Estimates from a network trained on simulations for possibly hypothetical materials (not first-principles results):

Mo₃O₈ (space group Fdd2) by ML-DFT-r2SCAN -> static permittivity 15
Er5Si3 on ZnO(10-10) by ML-DFT-r2SCAN -> interface energy -4.2 J/m²
Ca₈Al₂Bi (space group P6₂22) by ML-DFT-r2SCAN -> energy of formation -0.3 eV per atom
InSn₃B₈ (space group R3̄m) by ML-DFT-HSE06 -> predicted band gap 0.0 eV
CdMgSe (62.5% Cd)–In₀.₁₈₇₅Al₀.₇₅Ga₀.₀₆₂₅As₀.₆₈₇₅Sb₀.₃₁₂₅ heterointerface, (001) orientation, at the in-plane lattice constant of AlAs₀.₂₅Sb₀.₇₅ by ML-HSE06 + spin-orbit coupling (remark: this method failed a lab check) -> electron barrier from the first layer into the second 0.6 eV
InAlO (space group P2₁/c) by ML-DFT-r2SCAN (remark: without LO-TO splitting) -> top optical phonon 679 cm⁻¹
Cr₅Ir₆Sc (space group Immm) by ML-DFT-r2SCAN -> energy of formation -0.4 eV per atom
potassium calcium niobate (space group P2₁/c) by ML-DFT-HSE06 -> predicted band gap 3.6 eV
a-ZrO₂ with a crystalline Tl₃Mn metal gate by ML-DFT-r2SCAN (remark: a learned potential made the glass) -> unrelaxed work of separation 0.5 J/m²
LaZrGa6 (space group P4/mmm) by ML-DFT-r2SCAN -> shear modulus 42 GPa
BeIn₂SnSe₂ (space group I4̄m2) by ML-DFT-r2SCAN -> predicted band gap 0.0 eV
LaCu₂/GaP (001) stack by ML-r2SCAN with HSE06 band edges (remark: this method failed a lab check) -> electron barrier 0.9 eV
Mo2PtB2 (space group Immm) by ML-PBEsol + spin-orbit coupling -> resistivity at 300 K 34 μΩ cm
tetragonal La₂BiO₂ (103)/cubic Si (100) junction, fit 4 by ML-r2SCAN+rVV10 (remark: this method failed a lab check) -> work of separation 1.6 J/m²
zircon-structured YVO₄ (110) covered by Sb (0001) by ML-r2SCAN+rVV10 with HSE06 band edges -> electron barrier 0.4 eV
SrMnOSe (space group P2₁/m), diffusion of interstitial Mn, ion charge: 3, path: the easiest by ML-HSE06 on a learned potential's paths -> migration barrier 0.9 eV
Ni₂Cu₅ (space group C2/m), neutral vacancy on the Cu sublattice (VCu), Cu-rich conditions by ML-DFT-r2SCAN -> defect formation energy 1.2 eV
Mo₇ZrW₄N₁₆ (101̄4) (space group R3̄m) by ML-DFT-r2SCAN -> work function 4.4 eV
Mg₁₈Hg₁₇ZnS₃₆ (space group C2), Sr on the Mg site (SrMg) by ML-r2SCAN+rVV10 with HSE06 band edges (remark: further charges may be stable) -> transition level above valence band (+1/0) 0.3 eV
GeSb₂Pb₇S₁₂ (001) (space group Cm) by ML-r2SCAN+rVV10 -> ionization potential 5.3 eV
NaLa₂Se₂ (space group P3̄m1) by ML-DFT-r2SCAN -> resistivity at 300 K 66 μΩ cm
LiTl7Sn7TeSe12 (space group P63/mmc), (10-11) surface by ML-DFT-r2SCAN -> adsorption energy of F by r2SCAN -0.3 eV
La₄Ni₃B₂Ru₃O₁₈ (101̄0) (space group P321) by ML-DFT-r2SCAN -> surface energy 1.2 J/m²
amorphous Al₀.₅₇Ta₀.₃₉Sc₀.₀₄O₁.₈₉ by ML-r2SCAN with HSE06's shift (remark: a learned potential made the glass; this method failed a lab check) -> predicted Tauc gap 5.0 eV